Surrogate-model predictions

La(111) coating on HfSiO4(101); ML-predicted r2SCAN+rVV10 (remark: this method failed a lab check: a work of adhesion's change between two substrates); work of separation (WoS) 1.89 J/m^2
film of Ni3B(010) [Pnma] on CuAlSe2(101) [I-42d]; ML-predicted r2SCAN+rVV10 (remark: this method failed a lab check: work of separation); work of interfacial separation 2.41 J/m^2
film of KPrTe2(0001) [R-3m] on C(111) [Fd-3m]; ML-predicted r2SCAN+rVV10; work of interfacial separation 0.98 J/m^2
Os(0001) coating on ZnO(11−20); ML-predicted r2SCAN+rVV10 (remark: this method failed a lab check: a work of adhesion's change between two substrates); work of separation (WoS) 1.89 J/m^2
film of SrSn(010) [Cmcm] on MoO2(101) [P42/mnm]; ML-predicted r2SCAN+rVV10; work of interfacial separation 1.77 J/m^2
film of Co2B(101) [I4/mcm] on AgAuF4(110) [I4/mcm]; ML-predicted r2SCAN+rVV10 (remark: this method failed a lab check: work of separation); work of interfacial separation 1.77 J/m^2
film of LiPb(11-20) [R-3m] on Pd4S(100) [P-421c]; ML-predicted r2SCAN+rVV10; work of interfacial separation 2.41 J/m^2
I4/mmm Gd2BiO2(001) on Cmcm ScSi(111); ML-predicted r2SCAN+rVV10; work of interfacial separation 1.78 J/m^2
P63/mcm Hf5Al3N(0001) on Cmcm HfTe5(010); ML-predicted r2SCAN+rVV10; work of interfacial separation 1.65 J/m^2
film of BAs(110) [F-43m] on PbSe(100) [Fm-3m]; ML-predicted r2SCAN+rVV10; work of interfacial separation 0.39 J/m^2
film of NiBr2(0001) [R-3m] on BaSnF6(11-20) [R-3]; ML-predicted r2SCAN+rVV10; work of interfacial separation 0.19 J/m^2
R-3m RbSmS2(10-14) on Fm-3m PbS(110); ML-predicted r2SCAN+rVV10; work of interfacial separation 0.54 J/m^2